Machine-learning estimates, not calculations

Calculations on the +2 state of mobile interstitial Nb in orthorhombic Si2N2O with ML-estimated r2SCAN yield an energy barrier for diffusion (excluding formation) of 0.87 eV. Calculations on a nearest-neighbor pair of a Sc atom occupying a Zr site and a Be atom occupying a Zr site in monoclinic ZrO2 with ML-predicted HSE06 yield a binding energy (positive if they attract) (Be_Zr(-2) + Sc_Zr(-1) → Be_Zr–Sc_Zr(-3)) of -0.19 eV. Calculations on an extra F atom between lattice sites next to substitutional Cd on the Si site in alpha-quartz SiO2 (P3221) with ML-HSE06 yield a binding energy (Fermi level at the valence band's top) of 0.58 eV. Calculations on Na on the Hf site next to interstitial Mn in monoclinic HfO2 (P21/c) with ML-estimated HSE06 (remark: shallow levels aren't counted) yield a distance of the -3/-4 level below the conduction band of 0.36 eV. Calculations on As replacing a N atom paired with an extra, interstitial B atom in bulk hexagonal BN with ML-estimated HSE06 (remark: shallow levels aren't counted) yield a transition level above valence band (0/-1) of 4.24 eV. Calculations on the Ta_Hf-Cr_i complex in HfZrO4 (Pc) (an ordered alloy) with estimated HSE06 (remark: shallow levels aren't counted) yield a E(+1/0) − E_VBM of 4.4 eV. Calculations on a nearest-neighbor pair of a Be_Zr substitution and Al substituting for Zr in zircon (ZrSiO4) with ML-HSE06 (remark: shallow levels aren't counted) yield a -1/-2 charge-state transition energy above the VBM of 1.83 eV. Calculations on a complex of a C atom occupying an Al site and In replacing an Al atom in wurtzite AlN with estimated HSE06 yield a binding energy (Fermi level at the conduction band's bottom) of 0.63 eV.